# Predictions of a model fitted to DFT

When P4/mmm TiAl(001) on P42/mnm SnO2(100) is calculated with ML-r2SCAN+rVV10, the interface dipole (ID) is -1.1 eV.

When the antifluorite Na2O(111)/scheelite-type ZrGeO4(001) interface is calculated with ML-r2SCAN+rVV10, the interface dipole (ID) is -1.5 eV.